These notes report only estimates from a machine-learned model of what the named methods would give, not calculations or measurements. Some random noise has been added.

With ML-HSE06, the incremental binding energy (separate cluster and interstitial minus the combined complex, all neutral) for a single N interstitial bound to a vacancy whose nearest neighbours include one N in Si is 4.1 eV.
Note on interstitial Pt adjacent to Sc substituting for Ga in crystalline InGaZnO4, with Ga and Zn ordered in rows: binding energy (separated minus paired, all defects neutral) with ML-HSE06 is 0.31 eV.
Here the pair binding energy (energy of the isolated neutral defects minus that of the neutral pair) for an extra N atom between lattice sites directly beside an extra Al atom between lattice sites in SiGe is given by ML-HSE06 as about 2.8 eV.
For reference, the ML-HSE06 neutral-pair binding energy (positive when the pair is more stable than its separate neutral parts) for interstitial vanadium and Pt occupying one Si site in adjacent positions in the SiGe lattice is 1.5 eV.
With the ML-HSE06 functional, the interstitial-to-cluster binding energy for an extra Ni atom between lattice sites attached to a vacancy with three B on neighbouring lattice sites in silicon (remark: all defects neutral) works out to 2.5 eV.
System: the first-neighbour pair formed by a single Nb atom replacing Zn and the V_Se defect in ZnSe (F-43m); functional: ML-HSE06; pairing energy (isolated neutral defects minus neutral pair, positive if bound): 1.3 eV.
The ML-HSE06 functional places the pairing energy (isolated neutral defects minus neutral pair, positive if bound) for a pair of adjacent defects in Si2N2O comprising the Mo interstitial and the P_O substitutional defect at 4.7 eV.
We report the ML-HSE06 binding energy (neutral pair relative to its separate neutral parts, positive if bound) for the Mn_Ge substitutional defect and Re at a site normally held by Si in adjacent positions in the SiGe lattice as 1.7 eV.
This section concerns the Cl_i defect at the plane of contact between ZrMo2 and Ge(111) (remark: an idealized interface), whose segregation energy (energy change on moving the dopant from inside the semiconductor to its most stable interface site) in ML-r2SCAN is -2.6 eV.
